Neural-network predictions for known or invented materials (not first-principles results):

With ML-r2SCAN+rVV10, we obtain for Ga2AlO3 (C2/m) an elastic shear modulus of 68 GPa.

Calculations on Se2Pd3Mg (Pmm2) with ML-r2SCAN+rVV10 yield an elastic shear modulus of 22.2 GPa.

With ML-r2SCAN, we obtain for La2PtIr3As4 (P-4m2) an elastic shear modulus of 49 GPa.

With ML-r2SCAN, we obtain for Zr2Ag2Ga3 (I4/mmm) an elastic shear modulus of 55 GPa.

With ML-r2SCAN, we obtain for Nb11In4 (P2/m) an elastic shear modulus of 55 GPa.

Calculations on Ba2Co3Tc15 (Imm2) with ML-r2SCAN yield an elastic shear modulus of 49 GPa.

With ML-r2SCAN, we obtain for A15 Cr3Ge an elastic shear modulus of 99 GPa.

With ML-PBEsol, we obtain for Zr4GaN3 (P6_3/mmc) an elastic shear modulus of 126 GPa.

Calculations on BaPd(NO2)4·H2O (P2_1/c) with ML-r2SCAN yield an elastic shear modulus of 12.6 GPa.

Calculations on Zr25Cu7Ir3F6 (Imm2) with ML-r2SCAN yield an elastic shear modulus of 56 GPa.

With ML-r2SCAN, we obtain for Y6Mg2Ga2Co (C2/m) an elastic shear modulus of 28.6 GPa.

With ML-r2SCAN+rVV10, we obtain for CuCo2Se3 (Pnma) an elastic shear modulus of 25.9 GPa.